ML estimates for known or invented materials:

According to ML-r²SCAN+rVV10, Nb1 S2 Sb1 (R-3m) has a shear modulus μ of 25.9 GPa.
At the ML-DFT-r2SCAN level, Ca1 Ga2 Ni5 (Immm) shows a shear modulus μ of 57 GPa.
At the ML-r²SCAN+U and HSE06 level, O5 Pu1 Rb4 (I4) shows a static dielectric constant κ of 9.5.
At the ML-RPBE level, the (110) surface plane of ceria (CeO2) (P4_2/mnm) shows a RPBE adsorption energy of H of -0.87 eV.
According to ML-HSE06+SOC, the GaAsSb (Sb fraction 0.4375)/In0.9375Al0.0625As0.5P0.5 heterojunction, pseudomorphic on GaSb(110) (remark: this method failed a lab check) has a CBO (In0.9375Al0.0625As0.5P0.5 − GaAs0.5625Sb0.4375) of -0.04 eV.
At the ML-DFT-PBEsol level, HfTa3Pt3Al5 (Cm) shows a heat of formation of -0.72 eV/atom.
At the ML-r²SCAN with hybrid band edges level, an a-Pd0.7Sc0.3O1.13N0.48/GaN gate stack (remark: a learned potential made the glass; this method failed a lab check) shows an electron tunneling barrier of 0.22 eV.
According to ML-r²SCAN+rVV10 with HSE06 band edges, P21212 Pd7Se4(110) on Amm2 BaTiO3(010) (remark: this method failed a lab check) has a Schottky barrier height for electrons of 0.64 eV.
According to ML-r²SCAN+rVV10, the (201) surface plane of Mn1 O7 P2 (Pa-3) has a γ_surf of 1.18 J/m².
According to ML-DFT-r2SCAN, SrSc/a-HfO2 (remark: a learned potential made the glass; this method failed a lab check) has an effective metal work function of 3.23 eV.
At the ML-DFT-r2SCAN level, the (20-3) surface plane of H2 Ni2 O3 (C2/m) shows a γ_surf of 0.54 J/m².
At the ML-DFT-r2SCAN level, Rb2Li6C8I2BrN11 (P-1) shows a hole eff. mass of 5.1 m_0.
According to ML-DFT-HSE06, Co1 Cu2 Ni1 S4 (I-42m) has a predicted E_gap of 0.00 eV.
At the ML-DFT-r2SCAN level, the a-SiO2/a-HfO2 interface with Al–Ra oxide interlayer (cation ratio 50:50) (remark: a learned potential made the glass; this method failed a lab check; the HfO2 is largely crystalline) shows a V_th shift of -0.607 V.
At the ML-r²SCAN with HSE06's shift level, non-crystalline Al57Ge18S25 (at.%) (remark: a learned potential made the glass; this method failed a lab check) shows a predicted Tauc gap energy E_T of 1.62 eV.
At the ML-DFT-HSE06 level, O9 Sr2 V3 (Aea2) shows a heat of formation of -2.79 eV/atom.
According to ML-DFT-r2SCAN, a neutral Ni vacancy in NiSi2 (P4/mmm) (Ni-rich) has a formation enthalpy of 1.95 eV.
According to ML-r²SCAN with hybrid band edges, an a-Hf0.6Y0.4O1.8/SiGe gate stack (remark: a learned potential made the glass; this method failed a lab check) has an electron tunneling barrier of 2.11 eV.
At the ML-r²SCAN with HSE06's shift level, non-crystalline P0.6B0.4O1.094N0.671 (remark: a learned potential made the glass; this method failed a lab check) shows a predicted Tauc gap energy E_T of 5.44 eV.
According to ML-r²SCAN+rVV10, the Sn(100)/WSSe monolayer (Se side down) contact has an unrelaxed separation energy per unit area of 0.39 J/m².
According to ML-DFT-r2SCAN, Ag2 O11 Te2 Ti2 (P-1) has a bulk modulus B_0 of 101 GPa.
At the ML-DFT-r2SCAN level, the (100) surface plane of Cu4 O4 Ra1 (P4/nbm) shows a r2SCAN-calculated adsorption energy E_ads for OOH of 3.56 eV.
At the ML-DFT-r2SCAN level, In3 O6 Pb1 (Cmc2_1) shows a room-temperature resistivity of 54 μΩ·cm.
According to ML-r²SCAN+D3, amorphous Ge22Si29Te49 (remark: a learned potential made the glass) has a predicted band gap E_g excluding band-tail states of 1.17 eV.
According to ML-r²SCAN+rVV10, RuAl(110)/Ti2N(101) (anti-rutile structure) (remark: this method failed a lab check) has a work of separation W_sep of 3.50 J/m².
According to ML-DFT-r2SCAN, crystalline Mo3WN4/a-Al2O3 (remark: a learned potential made the glass; this method failed a lab check) has an effective metal work function of 4.26 eV.
At the ML-r²SCAN with HSE06's shift level, non-crystalline (Y2O3)0.653(SiO2)0.347 (remark: a learned potential made the glass; this method failed a lab check) shows a predicted Tauc gap energy E_T of 5.62 eV.
According to ML-r²SCAN+rVV10, Ag(111)/KBr(110) (rock salt structure) (remark: this method failed a lab check) has a work of separation W_sep of 0.40 J/m².
At the ML-r²SCAN+rVV10 level, Ca1 Ge3 (P-1) shows a plasma energy ħω_p of 3.11 eV.
At the ML-r²SCAN+rVV10 with HSE06 band edges level, Pd(001)/Bi2O3(010) (bismite structure) shows a Schottky barrier height for electrons of 1.64 eV.
According to ML-DFT-r2SCAN, the Au_Ca + Ca_Au antisite pair in Ag1 Au2 Ca3 (Cmmm) (charge: 0) has a formation energy of a close antisite pair of 1.81 eV.
According to ML-DFT-r2SCAN, the (101) surface plane of chalcopyrite MgGeSb2 has a γ_surf of 0.56 J/m².